Machine-learning estimates for materials that may not exist (not calculations)

Formula & Symmetry & Case & Theory & Remark & Result \\
\hline
amorphous As62Te38 & - & - & ML-r2SCAN+D3 & a learned potential made the glass & predicted gap without tail states 1.07 eV \\
Pd$_{4}$AgZn$_{5}$ & P4/mmm & - & ML-HSE06 hybrid DFT & - & predicted band gap 0.00 eV \\
GdZn$_{2}$CoIr$_{2}$Pd & Amm2 & - & ML-r2SCAN meta-GGA & - & resistivity at 300 K 36.5 μΩ cm \\
strontium nickel niobate & P-3m1 & - & ML-HSE06 hybrid DFT & - & electronic permittivity 4.36 \\
KCuFe$_{2}$S$_{4}$(001) surface & Cc & - & ML-r2SCAN meta-GGA & - & surface energy 0.24 J/m² \\
BaSb deposited on amorphous ZrO$_{2}$ & - & - & ML-r2SCAN meta-GGA & a learned potential made the glass & unrelaxed work of separation 1.67 J/m² \\
K$_{3}$Co(NO$_{2}$)$_{6}$(100) surface & Fm-3 & from the bulk band edges & ML-HSE06 hybrid DFT & - & ionization potential 6.75 eV \\
Y$_{2}$RuIrSi$_{4}$ & P6$_{3}$mc & - & ML-r2SCAN meta-GGA & - & plasma frequency 3.41 eV \\